Learned estimates of DFT results for possibly hypothetical materials (not calculations).

compound & space group & case & method & remark & result \\
\hline
NbTc on an Al2O3 substrate, with 2 O/nm² at the interface & - & - & ML-r2SCAN & a learned potential made the glass; this method failed a lab check & effective work function of the metal on the dielectric 4.14 eV \\
amorphous In81Sn13Zn6 oxide & - & - & ML-r2SCAN+rVV10 & a learned potential made the glass & energy of formation ΔEf -1.76 eV atom⁻¹ \\
tetragonal In4AsSe3 & I4/mmm, No. 139 & - & ML-r2SCAN+rVV10 & - & predicted VBM–CBM gap 0.00 eV \\
AgCu2PTe4 & I-42m & - & ML-r2SCAN+rVV10 & - & bulk modulus 58 GPa \\
rhombohedral YGaB2O6 & R-3, No. 148 & - & ML-r2SCAN & - & bulk modulus 177 GPa \\
orthorhombic AgLuSe2 & P212121, No. 19 & - & ML-r2SCAN+rVV10 & - & electron effective mass 0.81 m₀ \\
cubic CrSbSe & P213, No. 198 & Sb vacancy & ML-HSE06 & further charges may be stable & trap level Et − Ev (1+/0) 0.40 eV \\
orthorhombic Th2Se5 & Pbcn, No. 60 & substitutional F on the Se site & ML-HSE06 & further charges may be stable & trap level Et − Ev (1+/0) 1.00 eV \\
rhombohedral W14Sn7Zr7Hf6N43 & R-3m, No. 166 & - & ML-HSE06 & - & predicted VBM–CBM gap 0.00 eV \\
Gd7YCu4O16 & I4/mmm & - & ML-r2SCAN+U & - & E_f -2.94 eV atom⁻¹ \\
orthorhombic NiCoU3 & Pmm2, No. 25 & - & ML-r2SCAN & - & E_f -0.04 eV atom⁻¹ \\
monoclinic ZrClO3F5 & P2, No. 3 & - & ML-r2SCAN+rVV10 & - & effective mass of holes 23.3 m₀ \\
tetragonal Rh4GdN4 & P42/nmc, No. 137 & - & ML-r2SCAN & - & bulk modulus 240 GPa \\
monoclinic Bi4Y8Se3 & C2/m, No. 12 & - & ML-r2SCAN & - & plasma frequency 2.50 eV \\
C17H16N2O4 & P-1 & - & ML-r2SCAN+rVV10 & without LO-TO splitting & ω_max(Γ) 3220 1/cm \\
monoclinic MnBiO5 & C2/c, No. 15 & - & ML-r2SCAN & - & static relative permittivity 19.3 \\
tetragonal Rh5Ru2Al10Ti4 & P-4m2, No. 115 & (001) facet & ML-r2SCAN & - & DFT-r2SCAN adsorption energy of atomic hydrogen -0.59 eV \\
P31c Ge3N4(10-10) on F-43m YNiSb(110) & - & - & ML-r2SCAN+rVV10 & this method failed a lab check & work of separation W_sep 2.39 J/m² \\
C28H18F6O10Mg2 & P-1 & - & ML-r2SCAN+rVV10 & - & effective mass of holes 11.9 m₀ \\
sodium yttrium aluminum oxynitride glass (Y/(Na+Y+Al) = 0.37, Al/(Na+Y+Al) = 0.1, N/(N+O) = 0.47) & - & - & ML-r2SCAN with HSE06's shift & a learned potential made the glass; this method failed a lab check & predicted optical band gap Eg from the Tauc plot 2.69 eV \\
InxAl1−xP (x = 0.5)/InAs heterostructure, (001) orientation, at the in-plane lattice constant of InP & - & - & ML-HSE06 + SOC & this method failed a lab check & conduction band discontinuity ΔEc (positive if higher in InAs) -0.79 eV \\
As(01-12)–1L PdSe2 interface & - & - & ML-r2SCAN+rVV10 with HSE06 band edges & this method failed a lab check & n-type Schottky barrier height 0.88 eV \\
rhombohedral ZnCu2Sc3 & R-3m, No. 166 & (0001) facet & ML-r2SCAN & - & WF 3.08 eV \\
tetragonal BiTi2Hf & P4/mmm, No. 123 & - & ML-r2SCAN+rVV10 & - & E_f -0.15 eV atom⁻¹ \\